Values estimated by a neural network for known or invented materials (not simulated directly):

1. Bi2Al8O15 (C2/c): ML-HSE06, on the structure from r2SCAN electronic permittivity in HSE06 3.58